{"formula": "Ag1 Sc4 Zn3", "sg": "P4/mmm", "xc": "ML-r2SCAN meta-GGA", "L* value": 74}
{"formula": "Bi6 Cu4 Li9 Sb2", "sg": "R-3m", "xc": "ML-r2SCAN meta-GGA", "L* value": 66}